S5Sr2ZnZr (space group Cmc21, orthorhombic) by ML-r2SCAN → hole effective mass 1.11 m_e
KPbF3 (space group Pm-3m) by ML-r2SCAN → hole effective mass 0.46 m_e
O11Sr2V3Y (space group I-4m2, tetragonal) by ML-r2SCAN → hole effective mass 5.7 m_e
F2O6PtS2 (space group P-1, triclinic) by ML-r²SCAN+rVV10 → hole effective mass 5.0 m_e
CaCo2O3 (space group C2/c, monoclinic) by ML-r²SCAN+U → hole effective mass 3.6 m_e
GaHf2Ni3O11Sb (space group R3, rhombohedral) by ML-r²SCAN+U → hole effective mass 7.6 m_e
Ba2Sc2Se5 (space group C2/c, monoclinic) by ML-r²SCAN, averaged at 300 K, over all directions → ⟨mh*⟩ 0.80 m_e
Ca2GeP4Si (space group I-42d, tetragonal) by ML-r²SCAN+rVV10 → hole effective mass 0.50 m_e